compound	functional	remark	formation energy [eV/atom]
P₁₇Ti₈₃ amorphous alloy	ML-DFT-r2SCAN	a learned potential made the glass	-0.41
a-Ge₃₇S₈Sb₈Te₄₇	ML-r²SCAN+rVV10	a learned potential made the glass	0.02
a-HfO₂-MgO-Al₂O₃ (20.9 mol% MgO and 9.9 mol% Al₂O₃, balance HfO₂)	ML-r²SCAN+rVV10	a learned potential made the glass	-3.54
a-As₆Se₄₁Te₅₃	ML-r²SCAN+rVV10	a learned potential made the glass	0.10
a-Al₂O₃-HfO₂-ZrO₂-SiO₂ (30.7 mol% Al₂O₃, 19.6 mol% ZrO₂ and 13.1 mol% SiO₂, balance HfO₂)	ML-r²SCAN+rVV10	a learned potential made the glass	-3.41
amorphous Ba13Hf41W46	ML-DFT-r2SCAN	a learned potential made the glass	0.36
amorphous Si41Zr40Nb19 oxide	ML-r²SCAN+rVV10	a learned potential made the glass	-3.17
amorphous Si36Te47Ge17	ML-r²SCAN+rVV10	a learned potential made the glass	0.07
a-In₈Se₉₂	ML-r²SCAN+rVV10	a learned potential made the glass	-0.02
a-SiO₂-Ta₂O₅-BaO (34.5 mol% BaO and 19 mol% Ta₂O₅, balance SiO₂)	ML-r²SCAN+rVV10	a learned potential made the glass	-3.14
a-Al₆₉H₃₁ (2.102 g/cm3)	ML-r²SCAN+rVV10	a learned potential made the glass	0.05
a-Si₀.₃₇N₀.₆₃ (2.895 g/cm3)	ML-r²SCAN+rVV10	a learned potential made the glass	-1.00
a-B₁₃H₆₁Mn₂₆ (1.324 g/cm3)	ML-r²SCAN+rVV10	a learned potential made the glass	-0.08
a-H₁₀Ni₂₂Ti₆₈ (2.401 g/cm3)	ML-r²SCAN+rVV10	a learned potential made the glass	-0.07
a-W₀.₉₆Zr₀.₀₄OxNy (N/(N+O) = 0.47)	ML-r²SCAN+rVV10	a learned potential made the glass	-1.46
a-Si₀.₉₂Ca₀.₀₈OxNy (N/(N+O) = 0.79)	ML-r²SCAN+rVV10	a learned potential made the glass	-1.46